Estimates for ideal, clean interfaces

1. BaAg5(10-10)/bcc W(100) stack: estimated r2SCAN+rVV10 work per unit area to separate the interface into two free surfaces 2.8 J/m²
2. Rh(110)/Sr2NI(0001) stack: estimated r2SCAN+rVV10 (remark: this method failed a lab check: work of separation) work per unit area to separate the interface into two free surfaces 0.8 J/m²
3. Pm-3m ScPd3(100) on P63/mmc Co(0001): estimated r2SCAN+rVV10 work per unit area to separate the interface into two free surfaces 3.6 J/m²
4. Ta4AlC3(0001)/TiAl3(112) stack: estimated r2SCAN+rVV10 work per unit area to separate the interface into two free surfaces 4.1 J/m²
5. NiGe(001)/Pd7Se4(010) stack: estimated r2SCAN+rVV10 work per unit area to separate the interface into two free surfaces 2.6 J/m²
6. ThTe(111)/NbB2(0001) stack: estimated r2SCAN+rVV10 work per unit area to separate the interface into two free surfaces 3.9 J/m²
7. WB(001)/Cu15Si4(100) stack: estimated r2SCAN+rVV10 work per unit area to separate the interface into two free surfaces 3.6 J/m²
8. Im-3m Ta(110) on I-42d ZnSiAs2(110): estimated r2SCAN+rVV10 (remark: this method failed a lab check: work of separation) work per unit area to separate the interface into two free surfaces 2.9 J/m²
9. AgMg(110) deposited on RuO2(110): estimated r2SCAN+rVV10 (remark: this method has passed no lab check, and failed one on pairs that react) reversible work per unit area to separate the interface into two free surfaces 2.7 J/m²
10. HfSi(001)/CuTe(001) stack: estimated r2SCAN+rVV10 work per unit area to separate the interface into two free surfaces 0.9 J/m²
11. Ti5Si3(10-11)/Rh2P(110) stack: estimated r2SCAN+rVV10 work per unit area to separate the interface into two free surfaces 3.9 J/m²
12. BaNbO3(100)/SrSnO3(010) stack: estimated r2SCAN+rVV10 (remark: this method failed a lab check: work of separation) work per unit area to separate the interface into two free surfaces 3 J/m²
13. Sr3SnO(100)/NbGe2(10-10) stack: estimated r2SCAN+rVV10 work per unit area to separate the interface into two free surfaces 1.8 J/m²
14. CuBSe2(110)/Li2Se(111) stack: estimated r2SCAN+rVV10 work per unit area to separate the interface into two free surfaces 0.3 J/m²
15. NdCd(100)/LaCuO3(01-12) stack: estimated r2SCAN+rVV10 work per unit area to separate the interface into two free surfaces 6.3 J/m²
16. PtSe2(0001)/KLuS2(10-14) stack: estimated r2SCAN+rVV10 (remark: this method failed a lab check: work of separation) work per unit area to separate the interface into two free surfaces 0.4 J/m²
17. La(001) deposited on corundum-type In2O3(0001): estimated r2SCAN+rVV10 (remark: this method failed a lab check: a work of adhesion's change between two substrates) reversible work per unit area to separate the interface into two free surfaces 3.2 J/m²
18. Y5Si3(0001)/Rb2O(111) stack: estimated r2SCAN+rVV10 (remark: this method failed a lab check: work of separation) work per unit area to separate the interface into two free surfaces 1.5 J/m²
19. P6/mmm CoSn(10-10) on I4/mcm Pt3Ge(211): estimated r2SCAN+rVV10 work per unit area to separate the interface into two free surfaces 3.2 J/m²
20. Sr(001) on Na2O(110) (antifluorite structure): estimated r2SCAN+rVV10 (remark: this method failed a lab check: a work of adhesion's change between two substrates) reversible work per unit area to separate the interface into two free surfaces 1 J/m²
21. Ta(110) deposited on SrF2(110): estimated r2SCAN+rVV10 (remark: this method failed a lab check: a work of adhesion's change between two substrates) reversible work per unit area to separate the interface into two free surfaces 0.7 J/m²
22. Ag2MoO4(111)/hexagonal MoS2(0001) stack: estimated r2SCAN+rVV10 work per unit area to separate the interface into two free surfaces 0.5 J/m²
23. TmTl(111)/HgIn(11-20) stack: estimated r2SCAN+rVV10 work per unit area to separate the interface into two free surfaces 2 J/m²
24. Fm-3m Ir(110) on R-3m CdCN2(11-20): estimated r2SCAN+rVV10 (remark: this method failed a lab check: work of separation) work per unit area to separate the interface into two free surfaces 1.8 J/m²
25. I4/mmm Ba2PbO4(001) on P42/mnm MgF2(100): estimated r2SCAN+rVV10 work per unit area to separate the interface into two free surfaces 0.6 J/m²
26. Pt6Si5(001)/SrMg2Sb2(0001) stack: estimated r2SCAN+rVV10 (remark: this method failed a lab check: work of separation) work per unit area to separate the interface into two free surfaces 1.7 J/m²
27. YSb(100)/Zr9S2(001) stack: estimated r2SCAN+rVV10 work per unit area to separate the interface into two free surfaces 1.9 J/m²
28. LaGa2(0001)/Ag2BaSnSe4(010) stack: estimated r2SCAN+rVV10 (remark: this method failed a lab check: work of separation) work per unit area to separate the interface into two free surfaces 2.5 J/m²
29. Pm-3m NbO(100) on P63/mmc K3As(0001): estimated r2SCAN+rVV10 (remark: this method failed a lab check: work of separation) work per unit area to separate the interface into two free surfaces 0.9 J/m²
30. Ni3Ge(100)/Bi2Ru2O7(100) stack: estimated r2SCAN+rVV10 work per unit area to separate the interface into two free surfaces 2.4 J/m²
31. I4/mmm In(001) on I41/a AgTcO4(001): estimated r2SCAN+rVV10 (remark: this method failed a lab check: work of separation) work per unit area to separate the interface into two free surfaces 0.7 J/m²
32. P6/mmm ZrB2(11-20) on Cmcm HfGe2(010): estimated r2SCAN+rVV10 work per unit area to separate the interface into two free surfaces 3.3 J/m²